A fitted model's guesses (not calculations).

| formula | space group | functional | remark | result |
|---|---|---|---|---|
| Sr7MnGe15Pd15 | R-3m, No. 166 | ML-DFT (r2SCAN) | without LO-TO splitting | top zone-centre optical mode 231 1/cm |
| Fm-3m LaN(100) deposited on P4/nmm LaCuOS(101) | - | ML-r2SCAN+rVV10 | this method failed a lab check | work of interfacial separation 1.15 J/m2 |
| 40Y2O3-38Al2O3-22La2O3 glass (mol%) | - | ML-r2SCAN with HSE06's shift | a learned potential made the glass; this method failed a lab check | predicted optical band gap (Tauc) 5.60 eV |
| ordered Sn0.25Si0.75S | R3m, No. 160 | ML-r2SCAN+rVV10 | - | mean κ_lat at 300 K with no phonon–isotope scattering (r2SCAN phonon BTE) 4.5 W/(m·K) |